Estimates for ideal, clean interfaces

{"formula": "orthorhombic YGe (010) grown on cubic LaPd3 (111)", "xc": "ML-estimated r²SCAN+rVV10", "work of interfacial separation [J/m^2]": 2.16}
{"formula": "rhombohedral RbSmO2 (10-11) grown on hexagonal CaIn2P2 (0001)", "xc": "ML-estimated r²SCAN+rVV10", "work of interfacial separation [J/m^2]": 0.74}
{"formula": "trigonal CaMg2As2 (0001) grown on orthorhombic AlGaN2 (100) [wurtzite (11-20)]", "xc": "ML-estimated r²SCAN+rVV10", "work of interfacial separation [J/m^2]": 1.55}
{"formula": "cubic KCl (100) grown on tetragonal Cu2HgSiTe4 (001)", "xc": "ML-estimated r²SCAN+rVV10", "work of interfacial separation [J/m^2]": 0.3}
{"formula": "tetragonal Cu2ZnGeSe4 (001) grown on orthorhombic NdScO3 (101)", "xc": "ML-estimated r²SCAN+rVV10", "work of interfacial separation [J/m^2]": 1.14}
{"formula": "P213 RhSi(111) on P63mc GaN(0001)A", "xc": "ML-estimated r²SCAN+rVV10", "remark": "this method failed a lab check: work of separation", "work of interfacial separation [J/m^2]": 4.38}
{"formula": "cubic LaP (100) grown on hexagonal BaAgP (10-10)", "xc": "ML-estimated r²SCAN+rVV10", "work of interfacial separation [J/m^2]": 1.02}
{"formula": "triclinic Mg2V2O7 (001) grown on tetragonal AlInP2 (100) [zincblende (110)]", "xc": "ML-estimated r²SCAN+rVV10", "work of interfacial separation [J/m^2]": 0.93}
{"formula": "hexagonal ZrNi3 (10-11) grown on orthorhombic FeSi2 (110)", "xc": "ML-estimated r²SCAN+rVV10", "remark": "this method failed a lab check: work of separation", "work of interfacial separation [J/m^2]": 4.59}
{"formula": "tetragonal Ti4O5 (100) grown on orthorhombic FeAl6 (100)", "xc": "ML-estimated r²SCAN+rVV10", "work of interfacial separation [J/m^2]": 2.29}
{"formula": "cubic KZnF3 (100) grown on tetragonal Ca2ZnN2 (001)", "xc": "ML-estimated r²SCAN+rVV10", "work of interfacial separation [J/m^2]": 1.1}
{"formula": "cubic CoCr2O4 (100) grown on cubic Co3O4 (100)", "xc": "ML-estimated r²SCAN+rVV10", "work of interfacial separation [J/m^2]": 3.91}